# Approximate values from a learned model (not first-principles results)

[ML-r2SCAN+U shifted to the HSE06 gap] NaMn6(P3O10)(P2O7)2 (space group P21/m): estimated energy difference ΔE (absorption onset minus band gap) = 0.977 eV
[ML-r2SCAN+rVV10 shifted to the HSE06 gap] rhombohedral NaLi2YCl6 (space group #146): estimated energy difference ΔE (absorption onset minus band gap) = 0.069 eV